# Output of a DFT surrogate for materials that may not exist

Within ML-HSE06 hybrid DFT, tetragonal Nb3S5 in P4_2/n, No. 86 is found to have an estimated band gap of 0.0 eV.
Within ML-HSE06 hybrid DFT, NaAlS2 in Cc is found to have an estimated band gap of 4.5 eV.
Within ML-HSE06 hybrid DFT, orthorhombic In4Al2Ge3O11 in P2_12_12, No. 18 is found to have an estimated band gap of 1.9 eV.
Within ML-HSE06 hybrid DFT, tetragonal SrAl2Si4S12 in P4/mcc, No. 124 is found to have an estimated band gap of 3.9 eV.
Within ML-HSE06 hybrid DFT, monoclinic Nb3AlGa2N3 in Cm, No. 8 is found to have an estimated band gap of 0.0 eV.
Within ML-HSE06 hybrid DFT, orthorhombic BaSrSm4Cu2O10 in Pmc2_1, No. 26 (remark: 4f levels left out) is found to have an estimated band gap of 3.8 eV.
tetragonal BaAg2SiS4 in I-42m, No. 121 was studied in ML-DD-RSH-CAM with spin-orbit coupling, where its estimated band gap equals 2.5 eV.
Within ML-HSE06 hybrid DFT, Ba3Fe10O17 in R-3m is found to have an estimated band gap of 0.1 eV.